Properties predicted by machine learning:

[ML-r2SCAN] AgZrSi2O7 (#5), T = 300 K: four phonon percent of heat carrying phonons scattering = 23.5